Estimates, from a fitted model

Each compound, then its ML-estimated refractive index
MoSe1.5B0.5: 3.6
K2Cd2Se3O12: 1.7
N0.06H1.94: 1.2
Mn3Bi2O6: 2.3
CsSrBO3: 1.7
K4SnTe4: 2.2
Na5ReS6: 2.3
K2CaS2O8: 1.5